Machine-learning estimates, not calculations

With ML-r2SCAN+rVV10, we obtain for P3̄m1 SrZn₂As₂ (0001) covered by R3̄m RbPrSe₂ (0001) a work of separation W_sep of 0.48 J m-2.

With ML-r2SCAN+rVV10, we obtain for R-3m PtCoO2(11-20) on P-4m2 AlInP2(100) [zincblende (110)] (remark: this method failed a lab check: work of separation) a work of separation W_sep of 1.82 J m-2.

Calculations on R3̄m PtCoO₂ (112̄0) covered by Pm3̄m Ni₃Si (110) with ML-r2SCAN+rVV10 yield a work of separation W_sep of 3.1 J m-2.

With ML-r2SCAN+rVV10, we obtain for Fm-3m Ir(111) on P4/mbm YB4(100) a work of separation W_sep of 3.52 J m-2.

With ML-r2SCAN+rVV10, we obtain for VSi-ended V₃Si (001) covered by W (110) (remark: this method has passed no lab check, and failed one on pairs that react) a work of separation W_sep of 5.44 J m-2.

With ML-r2SCAN+rVV10, we obtain for Cmcm NaAlF₄ (010) covered by P3̄m1 Ac₂O₃ (0001) a work of separation W_sep of 0.82 J m-2.

With ML-r2SCAN+rVV10, we obtain for P6/mmm YSi2(10-11) on R-3m NaInSe2(01-12) (remark: this method failed a lab check: work of separation) a work of separation W_sep of 0.63 J m-2.

With ML-r2SCAN+rVV10, we obtain for Fd3̄m La₂Hf₂O₇ (110) covered by Fm3̄m YB₁₂ (110) (remark: this method failed a lab check: work of separation) a work of separation W_sep of 1.6 J m-2.

Calculations on I4̄2d SiO₂ (101) covered by Pmmn TaNi₃ (100) with ML-r2SCAN+rVV10 (remark: this method failed a lab check: work of separation) yield a work of separation W_sep of 2.43 J m-2.

With ML-r2SCAN+rVV10, we obtain for Cmmm Ta₅B₆ (010) covered by P6₃/mmc Ru (0001) a work of separation W_sep of 6.61 J m-2.

With ML-r2SCAN+rVV10, we obtain for F4̄3m LiZnN (100) covered by Fm3̄m NiSi₂ (111) (remark: this method failed a lab check: work of separation) a work of separation W_sep of 1.15 J m-2.

Calculations on P212121 Rb2S5(001) on P3221 CaIr2P2(10-10) with ML-r2SCAN+rVV10 yield a work of separation W_sep of 1.49 J m-2.

Calculations on Pnnm PtGe2(101) on Fm-3m ErAs(100) with ML-r2SCAN+rVV10 yield a work of separation W_sep of 1.45 J m-2.

Calculations on I4₁md NbAs (001) covered by P4/mmm MnPt (110) with ML-r2SCAN+rVV10 yield a work of separation W_sep of 3.97 J m-2.

Calculations on Fd-3m LaMg2(111) on P63/mmc PtSn(10-10) with ML-r2SCAN+rVV10 yield a work of separation W_sep of 2.49 J m-2.

Calculations on Pm-3m LiTl(110) on I4/mcm Ta2B(001) with ML-r2SCAN+rVV10 yield a work of separation W_sep of 2.31 J m-2.

With ML-r2SCAN+rVV10, we obtain for C2/c LaNbO₄ (010) covered by Fm3̄m Li₂O (111) a work of separation W_sep of 0.53 J m-2.

Calculations on R-3m As(0001) on P4/mmm TiAl(001) with ML-r2SCAN+rVV10 yield a work of separation W_sep of 2.89 J m-2.

Calculations on Cmmm CdUO₄ (010) covered by I4₁/a HfGeO₄ (001) with ML-r2SCAN+rVV10 yield a work of separation W_sep of 1.03 J m-2.

With ML-r2SCAN+rVV10, we obtain for Fm3̄m Li₂S (111) covered by Fm3̄m Cu (110) (remark: this method failed a lab check: work of separation) a work of separation W_sep of 1.15 J m-2.

Calculations on C2/m Pt₃Si (101̄) covered by P6₃/mcm Hf₅Ge₃ (101̄0) with ML-r2SCAN+rVV10 yield a work of separation W_sep of 4.89 J m-2.

Calculations on P4/nmm PrSF (001) covered by P6/mmm BaAg₅ (101̄0) with ML-r2SCAN+rVV10 (remark: this method failed a lab check: work of separation) yield a work of separation W_sep of 0.97 J m-2.

With ML-r2SCAN+rVV10, we obtain for C2/c Ta2O5(100) on Cmc21 Mg2PN3(100) a work of separation W_sep of 2.38 J m-2.

With ML-r2SCAN+rVV10, we obtain for P4₂/mmc PtS (100) covered by P4/mmm CuAu (110) (remark: this method failed a lab check: work of separation) a work of separation W_sep of 2.1 J m-2.

With ML-r2SCAN+rVV10, we obtain for Fm3̄m LiCl (100) covered by P6₃/mmc Ru (101̄0) (remark: this method failed a lab check: work of separation) a work of separation W_sep of 0.68 J m-2.

With ML-r2SCAN+rVV10, we obtain for IrO₂ (101) covered by Sr (111) (remark: this method has passed no lab check, and failed one on pairs that react) a work of separation W_sep of 3.16 J m-2.

With ML-r2SCAN+rVV10, we obtain for I4̄2d AgAlS₂ (110) covered by I4̄2d CdSiAs₂ (110) a work of separation W_sep of 0.71 J m-2.

Calculations on Pm3̄m Ba₃SnO (111) covered by P4/nmm PaAs₂ (001) with ML-r2SCAN+rVV10 yield a work of separation W_sep of 1.35 J m-2.

With ML-r2SCAN+rVV10, we obtain for F4̄3m ScNiBi (110) covered by P6̄m2 MoC (101̄0) (remark: this method failed a lab check: work of separation) a work of separation W_sep of 2.92 J m-2.

Calculations on Fm3̄m GeTe (100) covered by Fd3̄m MgCu₂ (100) with ML-r2SCAN+rVV10 (remark: this method failed a lab check: work of separation) yield a work of separation W_sep of 1.57 J m-2.

Calculations on R3̄m YOF (0001) covered by P2₁/c NdPO₄ (010) with ML-r2SCAN+rVV10 yield a work of separation W_sep of 0.63 J m-2.

With ML-r2SCAN+rVV10, we obtain for I4̄ Ni₃P (100) covered by P6₃/mmc VP (101̄0) a work of separation W_sep of 3.16 J m-2.